Surrogate-model predictions

| Compound | Method | Remark | Result |
|---|---|---|---|
| Th₃Sb₄ (110)/Rb₃AuO (110) interface | ML-estimated r2SCAN+rVV10 | - | interface separation energy 1.08 J/m^2 |
| trigonal SiO₂ (101̄1)/BP (110) interface | ML-estimated r2SCAN+rVV10 | - | interface separation energy 1.89 J/m^2 |
| Imm2 Cu2GeTe3(010) on I-4 ZnIn2Te4(100) | ML-estimated r2SCAN+rVV10 | this method failed a lab check: work of separation | interface separation energy 0.25 J/m^2 |
| hexagonal C (0001)/YPtSb (100) interface | ML-estimated r2SCAN+rVV10 | this method failed a lab check: work of separation | interface separation energy 0.29 J/m^2 |
| Mo (100)/Pt₂Ge (101̄1) interface | ML-estimated r2SCAN+rVV10 | - | interface separation energy 4.45 J/m^2 |
| TmMg (110)/LaCuO₃ (112̄0) interface | ML-estimated r2SCAN+rVV10 | - | interface separation energy 7.09 J/m^2 |
| Fd-3m ZrMo2(110) on Pm-3m LaZn(110) | ML-estimated r2SCAN+rVV10 | - | interface separation energy 3.15 J/m^2 |
| cubic TaN (100)/PdHg (101) interface | ML-estimated r2SCAN+rVV10 | - | interface separation energy 2.06 J/m^2 |
| Fm-3m Al(111) on P63/mmc Ti3SiC2(0001) | ML-estimated r2SCAN+rVV10 | - | interface separation energy 3.74 J/m^2 |
| Cmcm CaAg(001) on Im-3m Li(110) | ML-estimated r2SCAN+rVV10 | - | interface separation energy 1.23 J/m^2 |
| Cu(001) on VB(101) (CrB structure) | ML-estimated r2SCAN+rVV10 | this method has passed no lab check, and failed one on pairs that react | work of interfacial separation per unit area 3.45 J/m^2 |
| SrMg₂Bi₂ (101̄1)/TeO₂ (101) interface | ML-estimated r2SCAN+rVV10 | - | interface separation energy 0.88 J/m^2 |